Provenance: each value below was estimated by a machine-learned model emulating the named method, and none was calculated or measured. Some random noise has been added.

For reference, the ML-predicted HSE06 binding energy (positive if they attract) (between neutral defects) for Hf on Ge's site next to interstitial Zr in diamond-cubic Ge (Fd-3m) is 1.7 eV.
This section concerns a cluster of one Se and one As substituted next to a vacancy in diamond cubic Si (Fd-3m) (remark: all defects neutral), whose overall binding energy in ML-predicted HSE06 is about 4.7 eV.
The ML-predicted HSE06 functional places the sequential binding energy (energy with which the preformed neutral cluster holds one further neutral interstitial) for an interstitial N atom added to a complex of one vacancy and four Mg on adjoining lattice sites in α-germanium at 4.6 eV.
Next is a dopant-vacancy complex of composition P3V in Si with the Al interstitial attached (remark: all defects neutral), where ML-predicted HSE06 puts the stepwise interstitial binding energy at 5.15 eV.
This section concerns a defect pair of chromium on the germanium site and interstitial aluminum in zinc-blende Si$_{0.5}$Ge$_{0.5}$ (F-43m, ordered alloy structure), whose complex binding energy for neutral pair from neutral constituents (positive means attraction) in ML-predicted HSE06 is 2.7 eV.
The ML-predicted HSE06 functional places the binding energy (positive if they attract) (between neutral defects) for a nearest-neighbor Ag_Ge–Mn_i pair in Ge at 1.46 eV.
